Estimates, from a fitted model

# ML-estimated band gap [eV]; ML-estimated enthalpy of formation [eV/atom]
InO6SbCa2 | 4.03, -2.5
Ba2LaAg5S1.5O4.5 | 1.95, -1.7
AgCuHgSnSe0.16S3.84 | 0.98, -0.34
Cd1.84Sr0.16NF | 2.46, -0.9
HoTlS2 | 2.02, -1.7
O0.61P0.39 | 5.77, -1.8
Mo2P2O9 | 2.01, -2.2
MgMn2SiO6 | 2.14, -2.6
Ba2.98Sr0.02SbN | 1.08, -1.0
HgMgSnSe4 | 1.58, -0.65
Fe0.8Cu0.2Al2S4 | 1.72, -1.1
rubidium metazirconate | 4.96, -2.8
Al0.52Ga0.48Sb | 1.22, -0.25
Na2.2Ag0.8MoClO4 | 3.71, -1.8
Li0.38Cu1.62ZnSnS4 | 1.56, -0.68
Fe4Hg11(PCl4)4 | 2.15, -0.74
Mg0.34Cu0.66O | 1.02, -1.5
ZnCu1.81Ag0.19SnSe4 | 1.00, -0.48
Cs6Sn2Sb6Pb3O28 | 2.59, -1.7
AgYS3 | 1.91, -1.2
Cu3As0.84Sb0.16S4 | 1.24, -0.24
Ba3GeSb2Te8 | 0.44, -0.9
CsSi5BO12 | 7.75, -3.0
KBeVO4 | 3.42, -2.6
OMn(CN)4 | 4.42, -0.03
CsSn0.21Ge0.79Br3 | 2.33, -1.3
Ba5(InSe4)2 | 2.33, -1.8
K2CsAs | 0.90, -0.48
K0.75Na0.25Cl | 8.23, -2.2
Te7GeGa4 | 1.09, -0.43
SrY2Se4 | 2.38, -2.2
cubic K2Pt0.9Pd0.1Br6 (Fm-3m) | 1.70, -1.1